Neural-network predictions for real and hypothetical materials (not first-principles results):

| Formula | Space group | Functional | Bulk modulus divided by modulus of rigidity |
|---|---|---|---|
| Zn₃SnTe₄ | F222 | ML-r2SCAN+rVV10 | 2.38 |
| In₂GaBi₁₅ | I4/mmm | ML-DFT (r2SCAN) | 5.08 |
| DyNiGa4 | Cmcm | ML-DFT (r2SCAN) | 1.89 |
| Ra2Na2ThP4 | I4/mmm | ML-r2SCAN+rVV10 | 1.71 |
| Mg11AlCu6Si4Pd | Cmcm | ML-DFT (r2SCAN) | 1.64 |
| NaAl₃V₆CdIn₂O₂₁ | P1̄ | ML-DFT (r2SCAN) | 2.12 |
| Fe3Rh4Au | R-3m | ML-DFT (r2SCAN) | 2.77 |
| LuBaO₂ | R3̄m | ML-DFT (r2SCAN) | 1.71 |
| Nd₅Al₅Ni₃Ir₃Rh₂ | Immm | ML-DFT (r2SCAN) | 2.59 |
| Ba₂Pt₄ZnAs₃ | P4̄m2 | ML-DFT (r2SCAN) | 3.28 |
| TaVRh | Imma | ML-DFT (r2SCAN) | 2.46 |
| Ca₂Pd₄InSi₃ | P4̄m2 | ML-DFT (r2SCAN) | 3.31 |